Estimates, from a fitted model

# ML-estimated work function [eV]; ML-estimated melting point [kelvins]; ML-estimated bulk modulus K [GPa]
TlBi0.38Sb0.62Te2 is 4.77, 873, 35
Si0.8Sn0.2 is 4.89, 1224, 80
SmSb0.59Te1.41 (P4/nmm) is 4.68, 1662, 60
La0.9Gd0.1B6.09 is 2.82, 2954, 170
Ce1 Mn4 Si4 is 4.01, 1614, 130
Ge2 Li3 is 3.48, 971, 39
Ge1 Sb6 Te5 is 4.81, 773, 39
SrTe2 is 3.86, 1381, 36
Mn2 Nb1 Sb12 (C2/c) is 4.54, 926, 60
C1 Se1 is 4.70, 312, 6.6
Ga1 K1 S2 is 4.53, 1174, 31
Pt3Co3O is 4.81, 1492, 230
La0.07Sr0.93B6 is 3.00, 2717, 160
AlC2 is 4.86, 1691, 130
GeTb0.66Tm0.34S is 4.15, 1708, 90
Ba1 F1 Ge1 S1 is 3.81, 1200, 51